Estimates, from a fitted model

Columns: ML-estimated thermal conductivity [W/(m K)]; ML-estimated mean atomic volume [Å³]; ML-estimated bulk modulus K [GPa]
YSiSb 16 23.2 78
Gd₆Al₄Se₁₅ 1.0 24.8 59
ScZnAg2H7 2.1 9.83 53
RbBeBi [No. 129] 4.3 31.1 24.8
Rb₂NbAgO₄ 1.0 20.3 36.4
PtLa2 3.7 29.2 55
Au0.4Hg0.6 34 20.5 73
Cu₃NbS₃.₇Se₀.₃ 3.2 20.4 44.1